Machine-learning estimates, not calculations

Crystal	Theory	Remark	Ideal work of separation [J m-2]
NbP (101) grown on cubic GaN (100)	estimated r2SCAN+rVV10	this method failed a lab check: work of separation	3.56
cubic NbN (100) grown on Na2S (110)	estimated r2SCAN+rVV10	this method failed a lab check: work of separation	0.86
Ir3Si (001) grown on RuGe (100)	estimated r2SCAN+rVV10	this method failed a lab check: work of separation	4.01
Mo2N (001) grown on HfIr3 (100)	estimated r2SCAN+rVV10	-	4.67
PdTe2 (0001) grown on hexagonal CdS (10-10)	estimated r2SCAN+rVV10	this method failed a lab check: work of separation	0.49
FeCo (110) grown on PrH2 (111)	estimated r2SCAN+rVV10	-	2.68
TiSe (10-10) grown on Yb (100)	estimated r2SCAN+rVV10	-	1.45
Pm-3m CuAu3(111) on I-4 Ti3Ge(101)	estimated r2SCAN+rVV10	-	3.38
Mo5Si3 (110) grown on LaPb3 (110)	estimated r2SCAN+rVV10	-	2.32
Pd4S (100) grown on Ti3Se4 (10-10)	estimated r2SCAN+rVV10	-	2.33
cubic La (100) grown on HfN (100)	estimated r2SCAN+rVV10	-	2.18
NbP (001) grown on BeTe (100)	estimated r2SCAN+rVV10	this method failed a lab check: work of separation	2.11
Pd7Se2 (001) grown on Ru4Si3 (001)	estimated r2SCAN+rVV10	-	3.02
TaS2 (0001) grown on WSi2 (110)	estimated r2SCAN+rVV10	-	1.33
In (101) deposited on monazite-type LaPO4 (010)	estimated r2SCAN+rVV10	this method failed a lab check: a work of adhesion's change between two substrates	0.39
Pm-3m TmTl(111) on Fm-3m Li3Sb(111)	estimated r2SCAN+rVV10	this method failed a lab check: work of separation	1.17